Approximate values from a learned model (not calculations)

ZrScCuSb2Pd in I-42d by ML-r²SCAN → εs 26
tetragonal silver indium scandium oxide (Ag2InScO4) in I-42m, tetragonal by ML-r²SCAN → εs 10
Sr2ZrO4 in P42/mbc by ML-r²SCAN → εs 21
perovskite LaErO3 by ML-r²SCAN → εs 35